Output of a DFT surrogate for real and hypothetical materials (not simulated directly):

Cmc21 K2S3 (110) covered by Cmc21 K2Se3 (110) by ML-r2SCAN+rVV10 with HSE06 band edges → valence band offset of K2Se3 with respect to K2S3 -0.08 eV
Pnnm InS (101) covered by C2/m Ga2O3 (100) by ML-r2SCAN+rVV10 with HSE06 band edges → valence band offset of Ga2O3 with respect to InS -2.74 eV
P-62m NiP (10-10) covered by Fd-3m MgAl2O4 (110) by ML-r2SCAN+rVV10 with HSE06 band edges → valence band offset of MgAl2O4 with respect to NiP -3.15 eV
C2/c PrNbO4(110) on P4/nmm BaHCl(001) by ML-r2SCAN+rVV10 with HSE06 band edges (remark: 4f levels left out) → valence band offset of PrNbO4 with respect to BaHCl -0.47 eV
R-3 MgPSe3 (0001) covered by I-42d MgGeAs2 (001) by ML-r2SCAN+rVV10 with HSE06 band edges → valence band offset of MgGeAs2 with respect to MgPSe3 1.20 eV
P4mm BaTiO3 (100) covered by R-3m RbHoSe2 (11-20), coincidence cell 2 by ML-r2SCAN+rVV10 with HSE06 band edges (remark: 4f levels left out) → valence band offset of RbHoSe2 with respect to BaTiO3 2.41 eV
I41/amd ScVO4(101) on R-3 CrGeTe3(0001) by ML-r2SCAN+rVV10 with HSE06 band edges → valence band offset of ScVO4 with respect to CrGeTe3 -2.05 eV
R-3c PrAlO3 (10-14) covered by P-3m1 Mg3Sb2 (01-11) by ML-r2SCAN+rVV10 with HSE06 band edges (remark: 4f levels left out) → valence band offset of Mg3Sb2 with respect to PrAlO3 4.30 eV
I-4 ZnAl2Se4 (100) covered by Fm-3m KF (100) by ML-r2SCAN+rVV10 with HSE06 band edges → valence band offset of KF with respect to ZnAl2Se4 -0.30 eV
R-3m RbTbSe2 (11-20) covered by Pnma CaTiO3 (100), coincidence cell 4 by ML-r2SCAN+rVV10 with HSE06 band edges (remark: 4f levels left out) → valence band offset of CaTiO3 with respect to RbTbSe2 -2.61 eV
Pnma SrGd2O4 (001) covered by Fd-3m C (110) by ML-r2SCAN+rVV10 with HSE06 band edges (remark: 4f levels left out) → valence band offset of C with respect to SrGd2O4 1.09 eV
R-3m KHoS2 (10-11) covered by R-3c Cr2O3 (0001) by ML-r2SCAN+rVV10 with HSE06 band edges (remark: 4f levels left out) → valence band offset of Cr2O3 with respect to KHoS2 -0.67 eV